Machine-learning estimates, not calculations

Q: What does estimated HSE06 hybrid DFT give for the Ca-F pair (CaCu–FO) in cubic Cu2O (#224)?
A: The association energy for Fermi level at the conduction band minimum (isolated defects minus complex) is 0.78 eV.

Q: What does surrogate HSE06 hybrid DFT give for the complex formed by a Li-for-Be substitution and vanadium at an interstitial site in bromellite (BeO)?
A: The association energy for (Li(Be)–vanadium(i))²⁻ formed from Li(Be)⁻ + vanadium(i)⁻ (isolated defects minus complex) is -0.14 eV.

Q: What does ML-predicted r2SCAN meta-GGA give for Ag(i) diffusion in corundum Al2O3 (neutral charge state)?
A: The migration barrier is 1.45 eV.

Task: estimate the ML-estimated HSE06 hybrid DFT result for Lu migration by the vacancy mechanism in SiC (P63mc) (4H, on C's site, paired with a vacancy of C, charge -2).
Answer: migration barrier 4.37 eV

Q: What does estimated HSE06 hybrid DFT give for the I-N pair (IO–NO) in beta-Ga2O3?
A: The association energy for (I(O)–N(O))³⁺ formed from I(O)⁺ + N(O)²⁺ (isolated defects minus complex) is -0.37 eV.

Q: What does estimated HSE06 hybrid DFT give for the Al-F pair (Al(W)–F(i)) in 2H-WSe2 (remark: shallow levels aren't counted)?
A: The (-/2-) charge transition level below the CBM is 0.8 eV.

Q: What does surrogate r2SCAN meta-GGA give for S(i) diffusion in α-quartz GeO2 (2- charge state)?
A: The migration barrier is 0.53 eV.

Task: estimate the ML-r2SCAN meta-GGA result for Re migration by the vacancy mechanism in YOF (R-3m) (rhombohedral, on Y's site, paired with a vacancy of Y, charge +1).
Answer: migration barrier 3.58 eV

Task: estimate the ML-estimated HSE06 hybrid DFT result for the Li-N pair (Li(i)–N(i)) in monoclinic HfO2 (#14).
Answer: association energy for (Li(i)–N(i))²⁺ formed from Li(i)⁺ + N(i)⁺ (isolated defects minus complex) 0.04 eV

Q: What does ML-estimated HSE06 hybrid DFT give for the Al-Co pair (Al(Hf)–Co(i)) in monoclinic ordered Hf0.5Zr0.5O2 (#7) (an ordered alloy)?
A: The association energy for (Al(Hf)–Co(i))²⁻ formed from Al(Hf)⁻ + Co(i)⁻ (isolated defects minus complex) is 0.36 eV.

Task: estimate the ML-HSE06 hybrid DFT result for Mo migration by the vacancy mechanism in ZnO (P63mc) (wurtzite, on Zn's site, paired with a vacancy of Zn, charge -1).
Answer: migration barrier 1.54 eV

Q: What does ML-predicted HSE06 hybrid DFT give for Mo on In's site next to interstitial Be in bixbyite In2O3 (Ia-3) (remark: shallow levels aren't counted)?
A: The (4+/3+) charge transition level above the VBM is 1.6 eV.

Q: What does ML-estimated r2SCAN meta-GGA give for vacancy-assisted diffusion of substitutional S on Ta sites in WC-type TaN?
A: The migration barrier is 3.89 eV.

Task: estimate the estimated r2SCAN meta-GGA result for vacancy-assisted diffusion of substitutional Te on N sites in β-Si3N4 (2+ charge state).
Answer: migration barrier 5.2 eV

Q: What does estimated HSE06 hybrid DFT give for In on Al's site next to Sc on Al's site in wurtzite AlN (P63mc)?
A: The association energy for neutral defects (isolated defects minus complex) is -0.04 eV.

Q: What does ML-HSE06 hybrid DFT give for the Ti-vacancy pair (TiSi–VO) in sinoite (Si2N2O)?
A: The association energy for (Ti(Si)–Vac(O))²⁻ formed from Ti(Si)⁻ + Vac(O)⁻ (isolated defects minus complex) is 1.11 eV.

Q: What does estimated HSE06 hybrid DFT give for the Ga-N pair (GaW–NS) in 2H-WS2 (#194)?
A: The association energy for (Ga(W)–N(S))⁰ formed from Ga(W)⁰ + N(S)⁰ (isolated defects minus complex) is 0.27 eV.

Q: What does surrogate r2SCAN meta-GGA give for Zn migration by the interstitial mechanism in ZrO2 (P42/nmc) (tetragonal, charge 0)?
A: The migration barrier is 1.33 eV.

Task: estimate the estimated HSE06 hybrid DFT result for the Ca-Sr pair (CaAl–SrAl) in zinc-blende AlAs.
Answer: association energy for (Ca(Al)–Sr(Al))⁺ formed from Ca(Al)⁰ + Sr(Al)⁺ (isolated defects minus complex) 0.33 eV

Task: estimate the ML-predicted HSE06 hybrid DFT result for the vacancy-Be pair (Vac(Mo)–Be(i)) in molybdenite (MoS2) (#194).
Answer: association energy for Fermi level at the valence band maximum (isolated defects minus complex) 1.83 eV

Task: estimate the estimated HSE06 hybrid DFT result for the Ge-Li pair (Ge(Y)–Li(i)) in cubic Y2O3 (remark: shallow levels aren't counted).
Answer: (-/2-) charge transition level above the VBM 4.77 eV

Q: What does surrogate HSE06 hybrid DFT give for the Na-C pair (Na(In)–C(i)) in zinc-blende InP (#216) (remark: shallow levels aren't counted)?
A: The (0/-) charge transition level above the VBM is 1.27 eV.

Task: estimate the ML-estimated HSE06 hybrid DFT result for the Mo-Sc pair (MoGa–ScGa) in wurtzite GaN.
Answer: association energy for (Mo(Ga)–Sc(Ga))³⁺ formed from Mo(Ga)³⁺ + Sc(Ga)⁰ (isolated defects minus complex) 0.04 eV

Q: What does estimated HSE06 hybrid DFT give for the C-N pair (CO–NO) in hexagonal La2O3 (#164) (remark: shallow levels aren't counted)?
A: The (7+/5+) charge transition level below the CBM is 4.36 eV.

Q: What does estimated r2SCAN meta-GGA give for vacancy-assisted diffusion of substitutional Sn on Si sites in fluorite-type NiSi2?
A: The migration barrier is 1.84 eV.

Task: estimate the ML-predicted HSE06 hybrid DFT result for the vacancy-N pair (Vac(O)–N(i)) in α-quartz SiO2.
Answer: association energy for neutral defects (isolated defects minus complex) 2.31 eV

Task: estimate the ML-estimated HSE06 hybrid DFT result for Ga on O's site next to N on O's site in rutile TiO2 (P42/mnm) (remark: shallow levels aren't counted).
Answer: (8+/4+) charge transition level below the CBM 2.18 eV

Task: estimate the ML-predicted HSE06 hybrid DFT result for Ta(i) diffusion in diamond-cubic Ge (1+ charge state).
Answer: migration barrier 1.7 eV

Task: estimate the surrogate r2SCAN meta-GGA result for Fe migration by the vacancy mechanism in ZrN (Fm-3m) (rock-salt, on N's site, paired with a vacancy of N).
Answer: migration barrier 3.73 eV

Q: What does ML-HSE06 hybrid DFT give for the B-F pair (B(N)–F(i)) in cubic BN?
A: The association energy for (B(N)–F(i))⁰ formed from B(N)⁰ + F(i)⁰ (isolated defects minus complex) is 2.96 eV.

Q: What does ML-estimated HSE06 hybrid DFT give for the I-F pair (I(Si)–F(i)) in zinc-blende Si0.5Ge0.5 (an ordered alloy)?
A: The association energy for Fermi level at the conduction band minimum (isolated defects minus complex) is 0.53 eV.

Task: estimate the surrogate HSE06 hybrid DFT result for the C-Co pair (C(i)–Co(i)) in c-Si.
Answer: association energy for neutral defects (isolated defects minus complex) 1.56 eV